Predictions of a model fitted to DFT (not calculations):

[ML-r2SCAN+rVV10] amorphous In88Ti12 oxide (remark: a learned potential made the glass): volumetric mass density = 6.6 g/cm3
[ML-r2SCAN+rVV10] LaInBi2 [P4/mmm]: ΔE_f = -0.6 eV per atom
[ML-r2SCAN with HSE06 band edges] PdCoO2 deposited on Si(110), with interfacial Pt (remark: this method failed a lab check): n-type barrier height = 0.3 eV
[ML-r2SCAN+rVV10 with HSE06 band edges] Ru(0001)/LaAlO3(10−14) interface: n-type barrier height = 1.8 eV
[ML-r²SCAN] Ca-Ni-Rh compound Ca2Ni2Rh3 [#12]: G-modulus = 48 GPa
[ML-r2SCAN+U] MgFeO2 [Pmmn]: estimated band-gap energy = 2.5 eV
[ML-r²SCAN] Ni-Be-Zn compound Ni5Be4Zn [#123]: plasma frequency ω_p = 5.4 eV
[ML-r2SCAN+rVV10, quasi-harmonic to first order] B1 O3 Y1 [#62]: r2SCAN-calculated average linear thermal expansivity at T = 300 K = 9 ×10⁻⁶ K⁻¹